Predictions of a model fitted to DFT for possibly hypothetical materials

Q: What does ML-HSE06 with spin–orbit coupling give for GaSb/GaAs0.125Sb0.875 on GaAs(001) (remark: this method failed a lab check)?
A: The hole barrier from the first layer into the second is 0.11 eV.